Estimated by a model fitted to DFT

We ran ML-estimated r²SCAN+rVV10 on the hexagonal ScB2 (11-20)/hexagonal Nb5N6 (0001) interface and found that its ideal work of separation (W_sep) is 2.52 J m⁻².

When Fm-3m YH2(111) on I41/amd TiO2(101) is calculated with ML-estimated r²SCAN+rVV10 (remark: this method failed a lab check: work of separation), the ideal work of separation (W_sep) is 1.61 J m⁻².